None of the values below was calculated or measured; each is a machine-learned estimate of what the named method would yield. Some random noise has been added.

The surrogate HSE06 value of the binding energy (energy released when two neutral defects form a neutral pair) for a pair of adjacent defects in zinc-blende ZnS comprising a single Cl atom replacing S and one Ru atom in place of a host Zn atom is about 0.53 eV.
Surrogate HSE06 puts the binding energy (drop in energy from two distant neutral defects to one neutral pair) for the 1NN complex of interstitial Ag with substitutional As on the Si site in SiO2 at about 1.14 eV.
For the pair binding energy (neutral charge states, negative if unbound) for zinc-blende InP containing a single Mo atom replacing In and the Bi-on-P substitution as nearest neighbours, the surrogate HSE06 value is 0.54 eV.
This section concerns one Ag atom in place of a host La atom paired with an extra Cr atom between lattice sites at nearest-neighbour distance in rhombohedral LaAlO3, whose association energy (energy released on pairing, with all species neutral) in surrogate HSE06 is 6.6 eV.
